{"formula": "CeI2O8", "sg": "Fmmm", "xc": "ML-r²SCAN+rVV10", "ΔE_f [eV per atom]": -1.12}
{"formula": "LaSn3V", "sg": "I4mm", "xc": "ML-PBEsol", "ΔE_f [eV per atom]": -0.33}